Estimates for ideal, clean interfaces

Compound & Theory & Work of separation W$_{sep}$ [J m-2] \\
\hline
cubic RuAl(111)/hexagonal PtSn(10-10) stack & ML-r²SCAN+rVV10 & 3.19 \\